Estimates, from a fitted model

Each compound, then its ML-estimated volume per atom [Å³]
Ni12Eu2P7 = 13.01
Rb2SeW3O12 = 15.33
CoCrK2F7 = 13.95
Sc0.1Sr0.9TiO3 = 11.86
KAl0.96Te1.04O6 = 13.68
CdRb2Br4 (No. 139) = 36.3
HfSr2KO6 = 15.36
Ba2HoO6Re = 14.60
Ba2Li2AlP3O12 = 12.64
PdZn5Pr2 = 19.50
BCaIr3 = 14.92
NbCs3F8 = 20.4
CuSm2KSe4 = 26.3
La6Co3Ge6O5 (No. 81) = 19.15
PbKPO6H2 = 12.46
NbCl8N2OF5 = 21.3
Fe2TeCl2Se3 = 23.7
Rb3Ge2Cl7 = 31.4
Nb8Ag3Rb3P5O35 = 14.23
Sb0.95P0.05 (No. 166) = 29.7
K3DyCr2S8 = 25.6
Sn3Li6K9Sb2As11 = 27.3
Co7La4Ge6 = 17.93
Li5Nb3O3F14 = 11.68
LaS8 = 24.8
SnAsHO4 = 13.14
RuBi2La4O11 = 15.00
Pr3Si6N10.94As0.06 = 12.41
PbMgLi = 23.0
CeIn2 = 27.6
IrCuCe = 18.27
Cl3GaO2S = 23.0